Estimates, from a fitted model

Columns: ML-estimated band gap [eV]; ML-estimated coefficient of thermal expansion [10⁻⁶/K]; ML-estimated Young's modulus [GPa]
In0.06CdSb0.94 | 0.57, 13.9, 46.5
K3Cd2In3Te8 (F-43m, #216) | 1.64, 22.2, 27.9
Zr3Sc2Mn3Se12 | 0.95, 10.4, 64
FeSiS3 | 1.78, 12.4, 61
CuAlTe0.4S1.6 | 2.92, 8.0, 86
Sr4InAgSe6 | 2.21, 14.7, 60
Ba2Sr2Sb2O | 1.03, 16.9, 60
Ba4Mg3Be2As6 | 1.22, 13.9, 71
MnP2S5 | 2.83, 13.7, 39.6
Pb0.92Sn0.08S | 0.47, 21.1, 71
Lu0.3Tb0.7VO4 | 3.55, 4.6, 137
Tl9GaTe6 | 0.48, 21.3, 30.2
Mg3CdTe3.76S0.24 | 2.70, 4.9, 34.8
NaTlTe2 | 0.71, 26.8, 22.6
KErCdSe3 | 2.52, 17.6, 43.6
Nd0.6La2.4GaCuSe7 | 1.75, 11.5, 72